BeSiAs2 (R3)
functional: ML-r2SCAN and r2SCAN+rVV10
electronic contribution to the dielectric constant: 10

ordered Hg0.2Zn0.8SiAs2 (C2)
functional: ML-hybrid DFT (HSE06)
electronic contribution to the dielectric constant: 11

LaMg2O6Sb (R3)
functional: ML-DFT (r2SCAN)
electronic contribution to the dielectric constant: 3.7

Ca4Cr4O25P6 (P41)
functional: ML-DFT (r2SCAN)
electronic contribution to the dielectric constant: 3.3